Estimated by a model fitted to DFT

| Formula | Method | Remark | Result |
|---|---|---|---|
| I41/amd YVO4(100) on R3m Sb2TeSe2(0001) | estimated r²SCAN+rVV10 | - | ideal work of separation (W_sep) 0.32 J/m² |
| bcc tungsten(100)/ErMg(111) stack | estimated r²SCAN+rVV10 | - | ideal work of separation (W_sep) 3.62 J/m² |
| zinc aluminate (100)/sodium bromide (100) stack | estimated r²SCAN+rVV10 | - | ideal work of separation (W_sep) 0.89 J/m² |
| diplatinum silicide (112)/titanium aluminide (001) stack | estimated r²SCAN+rVV10 | - | ideal work of separation (W_sep) 4.58 J/m² |
| boron arsenide (111)A/silicon(111) stack | estimated r²SCAN+rVV10 | - | ideal work of separation (W_sep) 2.49 J/m² |
| dititanium oxide (0001)/silicon ditelluride (10-10) stack | estimated r²SCAN+rVV10 | - | ideal work of separation (W_sep) 2.97 J/m² |
| Pnma NaMgF3(010) on Pmc21 AlGaN2(100) [wurtzite (11-20)] | estimated r²SCAN+rVV10 | - | ideal work of separation (W_sep) 2 J/m² |
| Na2PtO2(011)/Ca2Pt3O8(0001) stack | estimated r²SCAN+rVV10 | - | ideal work of separation (W_sep) 1.52 J/m² |
| Pd(111) on B-ended MgB2(10−14) (aluminium diboride structure) | estimated r²SCAN+rVV10 | this method has passed no lab check, and failed one on pairs that react | separation work 3.65 J/m² |
| niobium diboride (0001)/rhombohedral lanthanum aluminate (11-20) stack | estimated r²SCAN+rVV10 | this method failed a lab check: work of separation | ideal work of separation (W_sep) 2.04 J/m² |
| ScRh3(100)/CaAg(001) stack | estimated r²SCAN+rVV10 | - | ideal work of separation (W_sep) 3.05 J/m² |
| HoTl(100)/aluminum niobate (20-1) stack | estimated r²SCAN+rVV10 | this method failed a lab check: work of separation | ideal work of separation (W_sep) 2.26 J/m² |
| ferric oxide (01-12)/AlGaN2(100) [wurtzite (11-20)] stack | estimated r²SCAN+rVV10 | - | ideal work of separation (W_sep) 3.43 J/m² |
| cadmium tin phosphide (100)/beryllium telluride (110) stack | estimated r²SCAN+rVV10 | - | ideal work of separation (W_sep) 0.51 J/m² |
| CuAu(110)/tin(IV) fluoride (001) stack | estimated r²SCAN+rVV10 | this method failed a lab check: work of separation | ideal work of separation (W_sep) 0.49 J/m² |
| YPt2(110)/indium antimonide (110) stack | estimated r²SCAN+rVV10 | this method failed a lab check: work of separation | ideal work of separation (W_sep) 2.06 J/m² |
| aluminum arsenide (111)A/La2GeI2(0001) stack | estimated r²SCAN+rVV10 | - | ideal work of separation (W_sep) 0.26 J/m² |
| yttrium monosilicide (010)/La2BiO2(101) stack | estimated r²SCAN+rVV10 | - | ideal work of separation (W_sep) 1.66 J/m² |
| tantalum(100)/tetrairon nitride (110) stack | estimated r²SCAN+rVV10 | - | ideal work of separation (W_sep) 4.13 J/m² |
| MgAu(110)/Co2MnGa(110) stack | estimated r²SCAN+rVV10 | - | ideal work of separation (W_sep) 2.65 J/m² |
| dicobalt boride (211)/LiPd(10-10) stack | estimated r²SCAN+rVV10 | - | ideal work of separation (W_sep) 3.53 J/m² |
| cobalt(0001)/orthorhombic perovskite-type calcium stannate (001) | estimated r²SCAN+rVV10 | this method failed a lab check: a work of adhesion's change between two substrates | separation work 2.11 J/m² |
| tantalum monoboride (111)/zirconium disilicide (010) stack | estimated r²SCAN+rVV10 | - | ideal work of separation (W_sep) 4.3 J/m² |
| MgMoN2(0001)/zinc metavanadate (10-1) stack | estimated r²SCAN+rVV10 | - | ideal work of separation (W_sep) 2.36 J/m² |
| molybdenum(110)/terbium(10-11) stack | estimated r²SCAN+rVV10 | - | ideal work of separation (W_sep) 3.23 J/m² |
| tungsten(110)/zircon-type yttrium phosphate (100) | estimated r²SCAN+rVV10 | this method failed a lab check: a work of adhesion's change between two substrates | separation work 1.03 J/m² |
| P63/mmc Ta2AlC(0001) on P6322 Ni3N(0001) | estimated r²SCAN+rVV10 | - | ideal work of separation (W_sep) 5.82 J/m² |
| diyttrium carbide (0001)/dititanium oxide (01-11) stack | estimated r²SCAN+rVV10 | - | ideal work of separation (W_sep) 1.96 J/m² |
| F-43m ZnS(100) on Pnma SrH2(100) | estimated r²SCAN+rVV10 | - | ideal work of separation (W_sep) 1.26 J/m² |
| diplatinum silicide (100)/hafnium oxide (010) (Pbca) stack | estimated r²SCAN+rVV10 | this method failed a lab check: work of separation | ideal work of separation (W_sep) 1.25 J/m² |
| hexagonal carbon(0001)/SrSn(111) stack | estimated r²SCAN+rVV10 | - | ideal work of separation (W_sep) 0.32 J/m² |
| magnesium pyrovanadate (001)/AlInP2(100) [zincblende (110)] stack | estimated r²SCAN+rVV10 | - | ideal work of separation (W_sep) 0.93 J/m² |